Calculated results with some random noise added

## sinoite (disilicon dinitride oxide), C-on-N substitution neighboring the N vacancy
approximate HSE06 results
remark: C_N–v_N can rearrange into a lower defect; v_N(0) can rearrange into a lower defect; v_N can rearrange into a lower defect
E_bind (C_N′ + V_N^{×} -> (C_N-V_N)′, energy cost of separating the pair): 0.67 eV

## LiTaO3 (lithium tantalate) (R3c, rhombohedral), Br interstitial migration, rhombohedral, q=-1
approximate HSE06 results
remark: In r2SCAN another form that isn't compact lies up to 0.5 eV below the one that the barrier counts from; The lowest form's or the saddle's largest moves, in the smaller cell and then in HSE06, add up to over 0.8 Å, so HSE06's value is less sure
3D migration barrier: 1.05 eV

## zinc-blende AlAs (F-43m), vacancy of As next to interstitial H
approximate HSE06 results
E(−/2−) - E_VBM: 2.05 eV

## ferroelectric orthorhombic hafnia, Si-on-Hf substitution neighboring a H interstitial defect
approximate HSE06 results
E_bind (Si_Hf^{×} + H_i′ -> (Si_Hf-H_i)′, energy cost of separating the pair): 1.83 eV

## zincblende SiGe (F-43m, cubic), P-on-Ge substitution neighboring an O interstitial defect, modeled as an ordered alloy
approximate HSE06 results
E_bind (P_Ge^{•} + O_i^{×} -> (P_Ge-O_i)^{•}, energy cost of separating the pair): 0.33 eV

## CuAu-I ordered InGaAs2 (P-4m2), S on As's site next to a vacancy of In, an ordered alloy
approximate HSE06 results
remark: v_In can rearrange into a lower defect
E_bind (S_As^{•} + V_In′′ -> (S_As-V_In)′, energy cost of separating the pair): 1 eV

## wurtzite gallium(III) nitride (P6_3mc, hexagonal), Mn-on-Ga substitution neighboring a N self-interstitial
approximate HSE06 results
E(0/−) - E_VBM: 2.51 eV

## BeO (beryllia) (P6_3mc, hexagonal), Sb interstitial migration, wurtzite, q=+3
approximate r2SCAN results
remark: In r2SCAN a form with the displaced host atom further from the guest, or the host further rearranged, lies up to 0.1 eV below the lowest compact form
3D migration barrier: 2.53 eV

## cubic diamond (carbon), substitutional Al neighboring a C self-interstitial
approximate HSE06 results
remark: Al_C–C_i(+3) has rearranged away from the named sites; Al_C–C_i(+3) may not be converged
E_bind (E_F at the VBM, energy cost of separating the pair): 4.52 eV

## m-zirconium dioxide, C-on-O substitution neighboring a N-on-O substitution
approximate HSE06 results
remark: a level of C_O–N_O may be missing
E_CBM - E(2+/+): 1.81 eV

## beta-Si3N4 (P63/m), B on Si's site next to Ti on Si's site
approximate HSE06 results
E_bind (neutral pair from neutral constituents, energy cost of separating the pair): 0.28 eV

## anatase (titania), Al-on-Ti substitution neighboring a F-on-O substitution
approximate HSE06 results
E_bind (Al_Ti^{×} + F_O^{•} -> (Al_Ti-F_O)^{•}, energy cost of separating the pair): 0.34 eV

## HfZrO4 (Pc), F on O's site next to La on Hf's site, an ordered alloy
approximate HSE06 results
E(+/0) - E_VBM: 0 eV

## α-aluminum oxide, F-on-O substitution neighboring a La-on-Al substitution
approximate HSE06 results
E_bind (E_F at midgap, energy cost of separating the pair): 0.7 eV

## SiC (silicon carbide) (P6_3mc, hexagonal), Ru interstitial migration, 4H, q=0
approximate r2SCAN results
migration energy barrier E_m parallel to the (0 0 1) plane: 1.78 eV

## zincblende gallium(III) arsenide (F-43m, cubic), C-on-As substitution neighboring the As vacancy
approximate HSE06 results
E(2+/0) - E_VBM: 0.11 eV

## ZnS (zinc sulphide) (F-43m, cubic), Br interstitial migration, zinc-blende, q=+1
approximate r2SCAN results
3D migration barrier: 0.97 eV

## GaP (gallium(III) phosphide) (F-43m, cubic), vanadium interstitial migration, zinc-blende, q=+2, unpaired electrons: 3
approximate r2SCAN results
3D migration barrier: 1.25 eV

## NiSi2 (nickel disilicide) (Fm-3m, cubic), diffusion of the Au_Ni-V_Ni complex, fluorite-type
approximate r2SCAN results
remark: In r2SCAN the search met a form with two or more host atoms on other elements' sites, 3.1 eV under the path's top
3D migration barrier: 3.43 eV

## diamond cubic Si (Fd-3m), Al on Si's site next to Ga on Si's site
approximate HSE06 results
E(0/−) - E_VBM: 0.53 eV

## beta-gallium(III) oxide (C2/m, monoclinic), In-on-Ga substitution neighboring a S-on-O substitution
approximate HSE06 results
remark: In_Ga–S_O(+4) may not be converged; S_O(+4) may not be converged; the host may rearrange around S_O(+4)
E_bind (In_Ga^{×} + S_O^{••••} -> (In_Ga-S_O)^{••••}, energy cost of separating the pair): 0 eV

## bixbyite In2O3 (Ia-3), Ga on In's site next to Mo on In's site
approximate HSE06 results
E_bind (E_F at the CBM, energy cost of separating the pair): -0.26 eV

## TaC (tantalum monocarbide) (Fm-3m, cubic), diffusion of the Re_Ta-V_Ta complex, rock-salt
approximate r2SCAN results
remark: The lowest form has the vacancy as far from the guest as the definition allows, so they may repel, and be kept together only by the definition
3D migration barrier: 4.41 eV

## wurtzite zinc(II) oxide (P6_3mc, hexagonal), N-on-O substitution neighboring a S-on-O substitution
approximate HSE06 results
remark: N_O–S_O can rearrange into a lower defect
E_bind (N_O^{••} + S_O^{×} -> (N_O-S_O)^{••}, energy cost of separating the pair): 1.01 eV

## wurtzite AlN (P63mc), Zr on Al's site next to a vacancy of Al
approximate HSE06 results
E(2+/+) - E_VBM: -0.07 eV

## LaAlO3 (LAO) (R-3c, rhombohedral), Si interstitial migration, rhombohedral, q=0
approximate HSE06 results
remark: r2SCAN's barrier changed by -0.34 eV from the smaller supercell to the larger, so it may not be converged in the cell's size
3D migration barrier: 0.81 eV

## InGaZnO4 (IGZO) (P2/m, monoclinic), Ga antisite on the Zn site neighboring a Li-on-Zn substitution, modeled as an ordered alloy
approximate HSE06 results
E_bind (neutral pair from neutral constituents, energy cost of separating the pair): 3.29 eV

## bixbyite yttria, Zr-on-Y substitution neighboring an O self-interstitial
approximate HSE06 results
E_bind (neutral pair from neutral constituents, energy cost of separating the pair): 2.83 eV

## diamond-cubic germanium (Fd-3m, cubic), O interstitial defect neighboring an O interstitial defect
approximate HSE06 results
E_bind (E_F at the VBM, energy cost of separating the pair): -0.01 eV

## InP (indium(III) phosphide) (F-43m, cubic), Cr interstitial migration, zinc-blende, q=+1, unpaired electrons: 5
approximate HSE06 results
3D migration barrier: 0.51 eV

## Cu (copper) (Fm-3m, cubic), diffusion of the Mn_Cu-V_Cu complex, fcc
approximate r2SCAN results
3D migration barrier: 0.95 eV

## Sc2O3 (Ia-3), Mg migration by the vacancy mechanism, bixbyite, on Sc's site, paired with a vacancy of Sc, charge -4
approximate HSE06 results
remark: The guest and the vacancy have formal charges of one sign, so they may repel, and be kept together only by the definition
3D migration barrier: 2.31 eV